| Crystal | Symmetry | Functional | Intraband plasma frequency [eV] |
|---|---|---|---|
| Zr2V18Tc6C3N | I4/mmm | ML-r²SCAN | 3.09 |
| La2IrAgAu | P4/nmm | ML-r²SCAN | 3.48 |
| La2Mg16Ti3Ga5Pt2 | Immm | ML-r²SCAN | 2.08 |
| Y6GaRu3Pt4 | Immm | ML-r²SCAN | 3.19 |